ML estimates for materials that may not exist:

With ML-r2SCAN+rVV10, we obtain for the gallium(010)–molybdenum mononitride (10−10) (δ-MoN structure) interface (remark: this method failed a lab check) an interfacial work of separation of 1.8 J m⁻².

Calculations on Lu2Fe2In (space group #127) with ML-r2SCAN yield an ω_p of 3.1 eV.

With ML-r2SCAN, we obtain for CuMnGaS3 (space group #8) (at 300 K) a κ_lat without phonon-isotope scattering of 8 W/(m K).

Calculations on Mg2Pt3 (space group Fdd2) with ML-r2SCAN yield a formation energy per atom of -0.7 eV per atom.